Cu3Au (111)/zircon-structured HfSiO4 (100) was studied in ML-r²SCAN+rVV10 with HSE06 band edges, where its electron barrier equals 2.75 eV.
Within ML-r²SCAN+rVV10 with HSE06 band edges, orthorhombic GeSe (100) deposited on orthorhombic Ta3N5 (001) is found to have a valence offset (film less substrate) of 0.97 eV.